These calculated values have been blurred a little, so none is exact

Crystal & System & Functional & Remark & Result \\
\hline
m-HfO2 & one Lu atom in place of a host Hf atom next to substitutional S on the O site & approximate HSE06 & Lu_Hf–S_O(+7) may not be converged; the host may rearrange around Lu_Hf–S_O(+5); Lu_Hf–S_O(+5) may not be converged; a level of Lu_Hf–S_O may be missing & +7/+5 charge-state transition energy above the VBM 0.81 eV \\
crystalline InGaZnO4, with Ga and Zn ordered in rows & Sn on In's site next to a vacancy of In & approximate HSE06 & the host may rearrange around Sn_In–v_In(+1) & thermodynamic +1/-1 level above the valence band 0.81 eV \\